- hexagonal Rh₂Ag (space group P6̄2m, hexagonal): ML-r2SCAN single-crystal elastic constant C11 332 GPa
- K2RaV2O7 (space group P-1): ML-r2SCAN Θ_D 271 K